Formula, Space group, Case, Method, Remark, Result
LiVP2Se6, P1, -, ML-r²SCAN+rVV10, -, highest phonon frequency 498 cm-1
Ag2CdSiTe2Se2, C2, "La on Ag's site, in the growth that favours it most", ML-r²SCAN+rVV10 with HSE06 band edges, further charges may be stable, formation energy with Fermi level at valence band top (charge -1) 4.75 eV
trigonal Cs2PbF6, #164, -, ML-DFT (r2SCAN), -, hydrostatic bulk modulus 24 GPa
cubic Rb6SrCl8, #225, -, ML-r²SCAN+rVV10 and r²SCAN, -, hole polaron binding 237 meV